Properties predicted by machine learning for real and hypothetical materials.

ML-r²SCAN predicts that the (100) surface of AgSnAs (P2₁/c) has a r2SCAN-calculated nitrogen adsorption energy ΔE_N of 1.71 eV.
ML-r²SCAN gives a-Al₀.₅₁Ge₀.₂₆La₀.₂₃Ox (remark: a learned potential made the glass) a formation energy per atom of -3.01 eV atom⁻¹.
ML-r²SCAN predicts that Sc₄Si₂B₃C₄ (P3̄m1) has a compression modulus of 172 GPa.
ML-r2SCAN+rVV10 with HSE06 band edges gives Fd3̄m Pd₁₃Te₃(100)/P4/nmm LaSF(001) (remark: this method failed a lab check) an n-type Schottky barrier height of 0.07 eV.